Estimates, from a fitted model

For each compound: ML-estimated lattice constant c [ångströms]; ML-estimated bulk modulus [GPa]; ML-estimated energy of formation [eV/atom]
BaTbGaZnO5 (space group P4mm, #99), 8.59 125 -2.8
HoLiGe (space group P-62m, #189), 4.421 67 -0.77
ErNi9Si4 (space group I4/mcm), 7.97 182 -0.58
NaGa0.56In0.44S2 (space group R-3m, #166), 18.62 43.3 -1.1
BaYFeNiO5 (space group P4mm, #99), 8.11 113 -2.6
GdZnGe (space group P6/mmm), 6.02 75 -0.71
Pr2Ti3ZnO10 (space group I4/mmm, #139), 18.45 154 -3.3
Mn3Sb0.13As0.87N0.91 (space group P4/mmm), 7.12 107 -0.36
TmMgSb (space group P-62m, #189), 4.692 60 -0.76
HoGePt (space group P63mc, #186), 5.88 135 -1.2
Sr2MgMoS6 (space group I4/m), 10.13 57 -1.5
SmFe0.8Rh0.2AsO0.85F0.15 (space group P4/nmm, #129), 10.82 103 -2.0
DySi2B2 (space group I4/mmm, #139), 7.43 135 -0.52
Sc3Pd2 (space group R-3), 7.73 102 -0.79
Rb2FeH4 (space group I4/mmm), 10.33 19.9 -0.20
Rb3Ga2Cl9 (space group P63/mmc, #194), 11.53 11.8 -1.8
PrMgAgAs2 (space group P-3m1, #164), 6.43 61 -0.9
K2Ce3OF12 (space group R-3m, #166), 16.08 57 -3.8
ErAgZnP2 (space group P-3m1, #164), 6.60 78 -0.79
LaAgSeO (space group P4/nmm, #129), 9.32 73 -2.2
CsAs4BrO6 (space group P6/mmm), 8.83 22.9 -1.5
KCsZrF6 (space group P-3, #147), 5.49 21.6 -3.7
BaSrGdFeO5 (space group P4mm), 9.90 110 -3.0
MnPd2Si2 (space group P4/mmm), 5.20 148 -0.51